Estimates from a network trained on simulations for real and hypothetical materials

- Ba₂Ca₆Mg₂Al (space group R3̄m): ML-r2SCAN meta-GGA formation energy -0.03 eV/atom
- Gd3Al5O12 (space group Ia-3d): ML-DFT (PBEsol) electronic permittivity 3.87
- K₆Na₃Ac₅Ce₄Se₁₈ (space group C2): ML-r2SCAN+rVV10 electron effective mass 24.5 m_e
- Zr₂AuIn(101) surface (space group I4/mmm): ML-r2SCAN meta-GGA work function 3.87 eV
- CaMgCrVO₆ (space group Pc): ML-r2SCAN+rVV10 bulk modulus 195 GPa
- Sc₃HfO₂ (space group C2/m): ML-r2SCAN meta-GGA predicted band gap 0.00 eV
- Ca2MgCuAg4F12 (space group P-1): ML-r2SCAN meta-GGA electron effective mass 13.1 m_e
- GeS (space group P63/mmc): ML-r2SCAN+rVV10 hole mass 0.39 m_e
- melt-quenched amorphous Sn–As–Sb–Se (8 at.% Sn, 11 at.% As, 5 at.% Sb and 76 at.% Se): ML-r2SCAN with HSE06's shift (remark: a learned potential made the glass; this method failed a lab check) predicted Tauc gap 1.34 eV
- Cs₂K₂MgIn₂As₄ (space group Pbcm): ML-r2SCAN+rVV10 electron effective mass 0.203 m_e
- two-layer TaRhTe₄: ML-r2SCAN+rVV10 (remark: this method failed a lab check) work of separation 0.356 J/m²
- Mg9Ag4 (space group I4/mmm), (100) surface: ML-RPBE adsorption energy of O by RPBE -1.82 eV